These notes report only estimates from a machine-learned model of what the named methods would give, not calculations or measurements. Some random noise has been added.

ML-r2SCAN relaxed interfacial work of separation for a layer of Pd (001) on a substrate of tetragonal zirconia-structured ZrO2 (101) with 9.9 atoms/nm² of Cl sandwiched between them (remark: not checked against measurements): 0.2 J/m².
Entry for La (111) on Ti2N (101) with F impurities at 8.8e14 cm⁻² trapped beneath the film (remark: not checked against measurements): ML-r2SCAN relaxed work of separation = 1.29 J/m².
Checked the ML-r2SCAN+rVV10 work of separation (relaxed separated slabs minus the joined interface, per unit area, with the impurity on its preferred side) for the Au (001)-on-PtCoO2 (01-12) interface carrying S at a coverage of 0.20 ML (remark: this method has passed no lab check, and failed one on pairs that react) and got about 1.5 J/m².
If ML-r2SCAN is used for the Au (111)/WO3 (001) interface with 3.7 atoms of Mn per square nanometre (remark: not checked against measurements), the resulting relaxed separation work is 0.4 J/m².
The relaxed separation energy per unit area for an interface holding F impurities at 1.2e15 cm⁻² between In (101) and TiSi (210) (remark: not checked against measurements), according to ML-r2SCAN, is 0.6 J/m².
